Estimates, from a fitted model

Columns: ML-estimated Debye temperature [K]; ML-estimated Young's modulus [GPa]; ML-estimated temperature of fusion [kelvins]; ML-estimated thermal conductivity k [W m⁻¹ K⁻¹]
CaC7 | 605 240 1948 48.2
Cs$_{0.1}$Rb$_{0.9}$CaFe$_4$As$_4$ | 265 80 1470 2.50
CoPd2Se2 | 256 110 1102 5.0
HoAl15Ir3 | 417 180 1569 13.2
K$_{0.56}$Sr$_{0.44}$Fe$_2$Sb$_2$ | 221 62 1319 1.96
Rb$_2$Cr$_3$As$_3$ [P$\bar{6}$m2, No. 187] | 196 44 1287 3.57
Cu$_7$P$_6$O$_{13}$ | 330 60 806 2.08
LuInAg2 | 206 80 1370 35.5
SrCr$_2$Bi$_2$ | 172 51 1260 12.4
Nb$_5$ZnSn$_2$ [I4/mcm, No. 140] | 326 200 1930 12.1
Ru$_2$V$_2$PtCo$_2$P$_2$ | 354 250 1523 2.78
Fe0.8Cu0.2 [Fm-3m] | 383 160 1408 51
Ce$_3$Ni | 144 34 770 1.81
SnTe$_3$Fe$_2$ | 207 63 1093 1.74
Ni$_2$Ru [Fddd, No. 70] | 470 290 1680 56
ErGeIn | 238 90 1380 15.0
Al1.49O0.51 | 550 130 1257 24.1
Al2Cr3C | 456 210 1617 6.3
Cr$_5$Al$_3$ | 580 230 1645 11.4
Mg3Bi1.97Te0.03 [P-3m1] | 172 35 1041 1.24
LaTiSb$_3$ [Pbcm, No. 57] | 233 90 1521 10.5
Li$_{0.88}$Nb$_3$N$_{3.5}$O$_{0.5}$ | 472 310 2182 13.8
C6I2N2O5 | 185 16 488 2.52
AgGa$_5$S$_8$ | 287 61 1325 1.92
Re$_{0.63}$Mo$_{0.37}$ | 375 350 2714 22.1
EuSn$_2$Sb$_2$ | 181 60 1065 3.64
RuSb$_3$ | 269 140 1266 4.72
Ba$_5$Ga$_4$Bi$_5$ | 154 47 1122 1.02
MgGa0.1GeAl0.9 | 331 72 963 15.1
LuCo2B2C [I4/mmm] | 425 220 1926 24.5
CeScAl$_4$Si$_2$ | 447 150 1582 19.1
Bi$_2$Rh$_{3.5}$S$_{1.3}$Te$_{0.7}$ | 192 100 1264 3.93